Estimates, from a fitted model

For each compound: ML-estimated Young's modulus [GPa]; ML-estimated thermal expansion coefficient [10⁻⁶/K]; ML-estimated thermal conductivity κ [W/(m K)]; ML-estimated formation enthalpy [eV/atom]
MoSn2 | 166 12.6 6.6 -0.05
Tm1.58Sc0.42Si2O7 | 191 3.3 3.97 -3.57
Ba0.92Ni4Sb7.39Sn4.61 | 110 13.5 14.4 -0.30
ScSi3 | 170 12.5 29.6 -0.39
Dy3Mg2Te4S3 | 59 10.1 1.36 -1.69
Be13Lu (Fm-3c) | 280 8.7 58 -0.17
W5SiGe2 | 297 7.8 9.7 -0.05
BaMn0.95Sb0.05O3 | 136 10.8 2.41 -2.57